Surrogate-model predictions

Within ML-predicted HSE06, S on the O sublattice and Li at a site normally held by Hf side by side in monoclinic HfO2 (space group P21/c) is found to have a binding energy at E_F = the conduction band's bottom of 1.01 eV.
Zr on interstitial sites carrying total charge +4 in GaN (space group P63mc) (wurtzite) was studied in ML-predicted HSE06, where its hopping barrier for long-range diffusion equals 1.82 eV.
Within ML-HSE, vanadium hopping between interstitial positions in silicon carbide (space group F-43m) (3C, charge state +2) is found to have a migration barrier of 2.9 eV.
Within ML-r2SCAN, Br interstitial in charge state -1 in CaF2 (fluorite-type) is found to have a migration enthalpy of 0.88 eV.
A nearest-neighbor pair of a Nb_Cd substitution and germanium at a cadmium site in zinc-blende CdTe was studied in surrogate HSE06 (remark: shallow levels aren't counted), where its ε(+1/0) referenced to the valence band edge equals 1.38 eV.
Al in place of one Ga atom next to a Mn_i interstitial in β-Ga2O3 was studied in ML-estimated HSE06 (remark: shallow levels aren't counted), where its CBM-referenced depth of ε(+1/0) equals 0.6 eV.
Within ML-predicted HSE06, the K interstitial and one Ti atom in place of a host Zr atom side by side in monoclinic ZrO2 is found to have a neutral binding energy of 2.15 eV.
Within surrogate r2SCAN, interstitial Mo carrying total charge +6 in Al2O3 (θ-phase) is found to have a diffusion barrier of 2.61 eV.
Within ML-r2SCAN, the interstitial Cr atom in the 0 charge state in BAs (zinc-blende) is found to have a rate-limiting migration barrier of 1.43 eV.
Within estimated HSE06, interstitial Cu beside substitutional Au on the Si sublattice in Si-I is found to have an equilibrium binding energy at the conduction band's bottom of 1.16 eV.
A complex of N in place of one O atom and a Ni_i interstitial in anatase TiO2 was studied in estimated HSE06 (remark: shallow levels aren't counted), where its ε(+7/+1) measured down from the conduction band edge equals 1.77 eV.
Within ML-HSE06, the Cl_S-Ga_Mo pair in bulk 2H-MoS2 is found to have a neutral complex dissociation energy of 1.77 eV.
Within surrogate r2SCAN, Zr migration by the interstitial mechanism in BeO (space group P63mc) (wurtzite, charge +4) is found to have an activation energy for migration of 2.9 eV.
Al at a site normally held by Si and one H atom in an interstitial position side by side in quartz (SiO2) (space group P3221) was studied in surrogate HSE06 (remark: shallow levels aren't counted), where its transition level above valence band (0/-2) equals 6.41 eV.
The 1NN complex of one Fe atom in an interstitial position with the Ga-on-La substitution in rhombohedral LaAlO3 (space group R-3c) was studied in ML-HSE06, where its binding energy (positive if they attract) (Ga_La(0) + Fe_i(+1) → Ga_La–Fe_i(+1)) equals 0.89 eV.
Within estimated HSE06, one W atom in place of a host Zn atom directly beside Be on the Zn sublattice in zinc-blende ZnS is found to have a fixed-charge binding energy (q = 0) of 0.16 eV.
The nearest-neighbour configuration of a single Zn atom replacing Zr and one C atom in place of a host Hf atom in Hf0.5Zr0.5O2 in hafnia's polar orthorhombic form, with Hf and Zr in alternate (001) planes was studied in ML-estimated HSE06, where its complex binding energy for total charge -4 equals 0.12 eV.
Within ML-predicted HSE06, Re replacing a Si atom paired with Si at a N site in β-Si3N4 is found to have a stabilization energy of the pair in Re_Si(0) + Si_N(+1) → Re_Si–Si_N(+1) of 1.79 eV.
Within ML-HSE06, a complex of silicon on the phosphorus site and tungsten on the gallium site in zinc-blende GaP is found to have a neutral-state association energy of 2.2 eV.
Li substituting for Ge with Cr at an interstitial site as its nearest neighbour in alpha-quartz GeO2 (space group P3121) was studied in ML-HSE06, where its binding energy (positive if they attract) (Fermi level at the host's own trapped hole's level) equals 1.26 eV.
The F_N-Ga_O pair in sinoite (Si2N2O) was studied in ML-estimated HSE06, where its binding energy of the +3 complex equals -0.3 eV.
Within surrogate HSE06, one P atom in place of a host In atom adjacent to an interstitial Li atom in zinc-blende InP (space group F-43m) (remark: shallow levels aren't counted) is found to have a +3/+1 thermodynamic level below the CBM of 0.87 eV.
Within ML-r2SCAN, S(i) with charge -2 in LiTaO3 (space group R3c) (rhombohedral) is found to have a migration barrier of 1.2 eV.
Within ML-predicted HSE06, N on O's site next to interstitial F in hexagonal La2O3 is found to have a binding energy with the Fermi level at the conduction band's bottom of 0 eV.